crystal	space group	method	plasma energy ħω_p [eV]
CaAgIn5	P4/mmm	ML-DFT-r2SCAN	6.34